Estimates, from a fitted model

Columns: ML-estimated highest Γ-point phonon frequency [cm-1]; ML-estimated polycrystalline shear modulus [GPa]; ML-estimated atomic volume [Å³]; ML-estimated thermal conductivity [W/(m K)]
Rb2Yb2MnCl10 298 9 28.9 1.0
Cu0.92Mn0.08Ga2O4 731 69 10.32 5.5
Rh4C3 835 77 11.03 15
La2Ir2O7 647 66 12.71 3.2
Ni2ScTaO6 782 90 10.65 5.0
Zn0.97Se0.03O 569 44 12.15 18
NiAl1.92B0.08O4 (I41/amd) 848 100 9.29 8
Li2La2Ti3S10 441 30 20.1 0.8
Ca0.08Sr0.92Cl2 214 14 28.1 1.6
Ge(WO4)2 (P213) 1075 32 16.00 4.0
GaH2ClO2 2949 19 12.74 2.5
MnNbO3 (R-3) 686 64 11.54 3.6
Ca2MgMoO6 803 77 11.52 3.3
Te0.86Se0.14 166 15 32.6 1.3
CaO9Sr3Ta2 848 73 13.98 2.3
MoBr6 330 6.7 30.5 1.1